Machine-learning estimates, not calculations

[ML-predicted r2SCAN+rVV10] tetragonal Nb₅Se₄(100) on a rhombohedral IrF₃(011̄2) substrate (remark: this method failed a lab check: work of separation): ideal work of separation (W_sep) = 1.3 J/m²
[ML-predicted r2SCAN+rVV10] face-centered cubic Ag(100) on a cubic LaPb₃(110) substrate: ideal work of separation (W_sep) = 1.4 J/m²
[ML-predicted r2SCAN+rVV10] orthorhombic LaYO₃(110) on a tetragonal MgSiAs₂(100) substrate: ideal work of separation (W_sep) = 2 J/m²
[ML-predicted r2SCAN+rVV10] cubic Fe₄N(111) on a trigonal CaI₂(0001) substrate (remark: this method failed a lab check: work of separation): ideal work of separation (W_sep) = 0.1 J/m²
[ML-predicted r2SCAN+rVV10] Fm-3m Pt(100) on Fm-3m NiO(100) (remark: this method failed a lab check: work of separation): ideal work of separation (W_sep) = 1.6 J/m²
[ML-predicted r2SCAN+rVV10] bcc V(100) on a monoclinic TiO(201̄) substrate: ideal work of separation (W_sep) = 4.5 J/m²
[ML-predicted r2SCAN+rVV10] orthorhombic W₂C(101) on a trigonal TiTe₂(0001) substrate: ideal work of separation (W_sep) = 1.7 J/m²
[ML-predicted r2SCAN+rVV10] cubic Ir(110) on a trigonal Hf₂N₂S(011̄1) substrate (remark: this method failed a lab check: work of separation): ideal work of separation (W_sep) = 2.6 J/m²
[ML-predicted r2SCAN+rVV10] fcc Cu(100) on a hexagonal Cd(101̄0) substrate: ideal work of separation (W_sep) = 2.3 J/m²
[ML-predicted r2SCAN+rVV10] TaN(101̄0) [P6̄m2] on a 1:2 ordered perovskite Ba₃MgNb₂O₉(101̄2) substrate (remark: this method failed a lab check: work of separation): ideal work of separation (W_sep) = 1.3 J/m²
[ML-predicted r2SCAN+rVV10] tetragonal V₃B₂(110) on a fcc Pt(100) substrate: ideal work of separation (W_sep) = 6.4 J/m²
[ML-predicted r2SCAN+rVV10] BaO-terminated BaTiO₃(001) (cubic perovskite type) covered by Os(0001) (remark: this method failed a lab check: a work of adhesion's change between two substrates): separation work = 0.9 J/m²
[ML-predicted r2SCAN+rVV10] P-6m2 TaN(10-10) on I41/amd HfSiO4(110) (remark: this method failed a lab check: work of separation): ideal work of separation (W_sep) = 1 J/m²
[ML-predicted r2SCAN+rVV10] rhombohedral Ga₂O₃(011̄2) on a ferroelectric orthorhombic ZrO₂(100) substrate: ideal work of separation (W_sep) = 2.3 J/m²
[ML-predicted r2SCAN+rVV10] cubic HfN(100) on a tetragonal Mo₅Si₃(100) substrate: ideal work of separation (W_sep) = 3.2 J/m²
[ML-predicted r2SCAN+rVV10] cubic Ba₂MgWO₆(100) on a PbFCl-type NdSF(001) substrate: ideal work of separation (W_sep) = 1.2 J/m²